Rough figures, taken from calculations and perturbed at random

- YOF in R-3m, Cr migration by the interstitial mechanism, rhombohedral, charge +3, unpaired electrons: 3: approximate DFT (r2SCAN) (remark: r2SCAN's barrier changed by +0.56 eV from the smaller supercell to the larger, so it may not be converged in the cell's size; In r2SCAN the search met a form with two or more host atoms on other elements' sites, 2.6 eV under the path's top) migration barrier within the (0 0 1) plane 3.5 eV
- bixbyite Y2O3, v_O-mediated Cl_O diffusion, 1+ charge state: approximate hybrid DFT (HSE06) (remark: At the highest saddle the closed shell isn't the lowest electronic state; If the spin changes on the way, to 2 unpaired electrons, the barrier in r2SCAN could be as low as 2.29 eV) migration barrier for 3D percolation 2.47 eV